Estimates, from a fitted model

Each compound, then its ML-estimated highest phonon frequency [meV]
ClInSe | 33.6
SrReH9 | 258
La2P4O13 | 149
K0.6Ag0.4Br | 16.3
Ti2Cu(PO5)2 | 149
Na2PtN2 | 100.0
Pr2Mn3S3O12 | 127
NaSr3Y7S14 | 43.1
Fe3N4 | 101
K2Hf0.992Pd0.008F6 | 72.2
Li3VO8 | 115
Rb2Sn0.5Si0.5F6 | 89.0
Co1.93Al1.07O4 | 89.7
CuB2C2 | 191
B4Si | 136
Mg3GeW2N6 | 98.7